arsenic in copper at 900 K by ML-r2SCAN => free energy of segregation to grain boundaries -0.58 eV
scandium in aluminum at 800 K by ML-r2SCAN => free energy of segregation to grain boundaries -0.36 eV
Hg in Ag at 400 K by ML-r2SCAN => free energy of segregation to grain boundaries -0.15 eV
arsenic in nickel at 600 K by ML-r2SCAN => free energy of segregation to grain boundaries -0.63 eV
yttrium in iridium at 500 K by ML-r2SCAN => free energy of segregation to grain boundaries -1.49 eV
Sr in Ni at 900 K by ML-r2SCAN => free energy of segregation to grain boundaries -2.15 eV
Al in Au at 750 K by ML-r2SCAN => free energy of segregation to grain boundaries -0.28 eV
carbon in aluminum at 450 K by ML-r2SCAN => free energy of segregation to grain boundaries -0.51 eV
tellurium in aluminum at 700 K by ML-r2SCAN => free energy of segregation to grain boundaries -1.08 eV
gallium in iridium at 900 K by ML-r2SCAN => free energy of segregation to grain boundaries -0.40 eV
indium in silver at 650 K by ML-r2SCAN => free energy of segregation to grain boundaries -0.12 eV
bromine in silver at 800 K by ML-r2SCAN => free energy of segregation to grain boundaries -0.50 eV
hydrogen in gold at 900 K by ML-r2SCAN => free energy of segregation to grain boundaries -0.12 eV
tin in tungsten at 850 K by ML-r2SCAN => free energy of segregation to grain boundaries -1.52 eV
vanadium in tungsten at 650 K by ML-r2SCAN => free energy of segregation to grain boundaries -0.17 eV
Sb in Mo at 500 K by ML-r2SCAN => free energy of segregation to grain boundaries -1.16 eV